ML-r2SCAN+rVV10 predicts that BiSb3S6 (space group P21/m) has an effective mass of holes of 1.3 m0.
ML-r2SCAN+rVV10 gives Rb2Au2PaTe4 (space group C2/m) an effective mass of holes of 6 m0.
ML-r2SCAN gives CdGa2Se3S (space group P1) an effective mass of holes of 0.8 m0.
ML-r2SCAN gives SmAsS (space group Pnma) an effective mass of holes of 0.5 m0.
ML-r2SCAN predicts that Li4SnTiO6 (space group Ama2) has an effective mass of holes of 2.3 m0.
ML-r2SCAN+U predicts that LiZnCoBr6 (space group P42nm) has an effective mass of holes of 2.0 m0.
ML-r2SCAN+U gives Co2S(CS3)2 (space group F222) an effective mass of holes of 2.7 m0.
ML-r2SCAN gives Ba2Nb2O7 (space group Cmc21) an effective mass of holes of 4 m0.
ML-r2SCAN+rVV10 gives Cs2LiGaP2 (space group Ibam) an effective mass of holes of 1.1 m0.
ML-r2SCAN predicts that Ra6TmAc(BO3)6 (space group R-3) has an effective mass of holes of 11 m0.
ML-r2SCAN+rVV10 predicts that Bi2O9 (space group C2/c) has an effective mass of holes of 7 m0.
ML-r2SCAN+rVV10 gives calcium iodide (space group P21/c) an effective mass of holes of 1.6 m0.
ML-r2SCAN gives KIn(SO4)2 (space group F-43m) an effective mass of holes of 4 m0.
ML-r2SCAN+rVV10 predicts that CaAg2SnI6 (space group P-1) has an effective mass of holes of 1.2 m0.
ML-r2SCAN gives Na3LiHf2O6 (space group C2/m) an effective mass of holes of 3.2 m0.
ML-r2SCAN gives SrLa2HfO6 (space group R-3) an effective mass of holes of 2.0 m0.